Q: What does ML-r²SCAN+rVV10 give for PtMgSe₂ [Immm]?
A: The interband contribution to ε2 at 5 eV is 8.5.

Task: estimate the ML-r2SCAN meta-GGA result for SnPd₄Ba₂As₃ [P4̄m2].
Answer: interband contribution to ε2 at 5 eV 7.32

Q: What does ML-r2SCAN meta-GGA give for V₅PPt₄Au₆ [P3̄m1]?
A: The interband contribution to ε2 at 5 eV is 7.88.

Task: estimate the ML-r2SCAN meta-GGA result for Ag5Au2Co [Pbam].
Answer: interband contribution to ε2 at 5 eV 4.34

Task: estimate the ML-r2SCAN meta-GGA result for Ir3VW4 [P4/mmm].
Answer: interband contribution to ε2 at 5 eV 16.6

Task: estimate the ML-r2SCAN meta-GGA result for Au₅Co₄Ga₃La₄Sr₃ [R3m].
Answer: interband contribution to ε2 at 5 eV 5.95

Q: What does ML-r2SCAN meta-GGA give for Nb₅PB₂ [I4/mcm]?
A: The interband contribution to ε2 at 5 eV is 12.7.

Task: estimate the ML-r2SCAN meta-GGA result for Ba6Nb2Cu3SbAu6O12 [Pm].
Answer: interband contribution to ε2 at 5 eV 3.99

Task: estimate the ML-r2SCAN meta-GGA result for Ba6NiPt2N [R3].
Answer: interband contribution to ε2 at 5 eV 3.64

Q: What does ML-r2SCAN meta-GGA give for AuCu₅YP₂ [P4/mmm]?
A: The interband contribution to ε2 at 5 eV is 7.35.

Task: estimate the ML-r2SCAN meta-GGA result for Al₄Si₃ [I4̄3d].
Answer: interband contribution to ε2 at 5 eV 6.09

Task: estimate the ML-r2SCAN meta-GGA result for GdSr₄Si₃ [I4/mcm].
Answer: interband contribution to ε2 at 5 eV 5.76

Q: What does ML-r2SCAN meta-GGA give for Zn₄AgPd₃Y₂ [P4̄m2]?
A: The interband contribution to ε2 at 5 eV is 5.16.

Task: estimate the ML-r2SCAN meta-GGA result for Ag₆EuO₈Cl [Fm3̄m].
Answer: interband contribution to ε2 at 5 eV 2.56

Q: What does ML-r2SCAN meta-GGA give for Ni₁₁ZrMg [P3̄m1]?
A: The interband contribution to ε2 at 5 eV is 7.00.

Q: What does ML-r²SCAN+rVV10 give for BaF2Sb2 [P21/m]?
A: The interband contribution to ε2 at 5 eV is 4.27.